Surrogate-model predictions for possibly hypothetical materials (not calculations).

| Crystal | Method | Remark | Work of separation [J/m²] |
|---|---|---|---|
| two-layer TiTeSe₄ slab | ML-r2SCAN+rVV10 | this method failed a lab check | 0.29 |
| bilayer Ni2BiTe2 | ML-r2SCAN+rVV10 | this method failed a lab check | 0.44 |
| two-layer ThS₂ slab | ML-r2SCAN+rVV10 | this method failed a lab check | 0.35 |
| two-layer GeH slab | ML-r2SCAN+rVV10 | this method failed a lab check | 0.22 |
| bilayer YCl3 | ML-r2SCAN+rVV10 | this method failed a lab check | 0.15 |
| two-layer TaOsTe₄ slab | ML-r2SCAN+rVV10 | this method failed a lab check | 0.36 |
| bilayer SiSe2 | ML-r2SCAN+rVV10 | this method failed a lab check | 0.25 |
| bilayer MoCoTeO6 | ML-r2SCAN+rVV10 | this method failed a lab check | 0.54 |